Surrogate-model predictions

Compound  Functional  Remark  Work of separation (WoS) [J m⁻²]
cubic SrHg(100) on a cubic KMgF3(100) substrate  ML-predicted r²SCAN+rVV10  this method failed a lab check: work of separation  1.04
β-Ta2N(0001) on a tetragonal MoSi2(110) substrate  ML-predicted r²SCAN+rVV10  -  5.16
orthorhombic Y3Ge4(001) on a monoclinic SrGa4O7(001) substrate  ML-predicted r²SCAN+rVV10  this method failed a lab check: work of separation  1.64
tetragonal Nb3B2(110) on a tetragonal Ni3P(101) substrate  ML-predicted r²SCAN+rVV10  -  4.51